crystal, space group, method, remark, estimated Eg [eV]
TaCoBa₄O₈, Cmmm, ML-HSE06, -, 3.2
Na₂B₂TeSe₃, C2, ML-GW (G0W0 from r²SCAN), -, 3.4
NbScPr₂O₇, Imma, ML-HSE06, 4f levels left out, 4.4
Al₃ScCdO₇, P2₁/c, ML-HSE06, -, 5.0
NaTi₂As₃O₁₂, R-3, ML-HSE06, -, 4.7
C₁₂H₁₄N₂O₂S₂, P-1, ML-HSE06, -, 4.0
AuGaS2, R-3m, ML-QSGW, -, 2.2
PbIn12Cd3Te16, I-43m, ML-HSEsol, -, 1.1
Pb₃SrSe₄, Cmmm, ML-HSE06, -, 1.1
CuCs₃Cl₅, Ibam, ML-HSE06, -, 2.3
ZnSnWO6, Pbcn, ML-HSE06, -, 4.0
GaSc₄Y₄B₇O₂₄, I4₁/a, ML-HSE06, -, 6.1
H₁₁C₉Br₂O₉, P4₂mc, ML-HSE06, -, 3.1
IrLiSe₂, R-3m, ML-HSE06, -, 1.7
RbH₂PO₂ (rubidium phosphinate), Pnma, ML-HSE06, -, 6.9
ZnAlBO₃F₂, P-62c, an ML model of an optimally tuned hybrid with spin-orbit coupling, -, 9.4
Pb₃Na₂Cs₂Cl₁₀, C2, ML-HSE06, -, 3.7
PtSbSe, P213, ML-DD-r²SCANH with spin-orbit coupling, -, 0.5
SnBaGeN₂, P4₂mc, ML-HSE06, -, 0.6
C₁₆H₁₈N₄S₂, P2₁/c, ML-HSE06, -, 3.7
Ga₇Tm₆SiGe₃, P4/nmm, ML-HSE06, 4f levels left out, 0.0
K2TcI4Br2, I4/mmm, ML-HSE06, -, 1.9
SnLa₁₀SrAs₉, P4mm, ML-HSE06, -, 0.0
V₂PdSe₆, C2/m, ML-HSE06 with spin-orbit coupling, -, 0.0
YCdKBr₆, P-31c, ML-HSE06, -, 4.8
CuBiSrS₃, Pnma, ML-HSE06, -, 1.8
CuBO₄H₄Br, P4/n, ML-HSE06, -, 3.5
TiLi₂Cl₆, P-31m, ML-HSE06, -, 3.4
V₆CoCl₁₅, Im-3m, ML-GW (G0W0 from r²SCAN), -, 2.2
TaPdSi, Cmcm, ML-HSE06, -, 0.0
PtHg₂Na₃O₆, C2/m, ML-HSE06, -, 0.0
Ti₁₆Sr₁₆O₄₇S, Fmm2, ML-HSE06, -, 2.8